Surrogate-model predictions

Formula  Symmetry  Case  Functional  Remark  Result
h-BN  P63/mmc  S at a site normally held by N with As substituting for N as its nearest neighbour  ML-HSE06  shallow levels aren't counted  transition level above valence band (0/-1) 5.13 eV
c-Si  -  Pt_Si-Zr_Si pair  surrogate HSE06  -  binding energy of the neutral pair 0.58 eV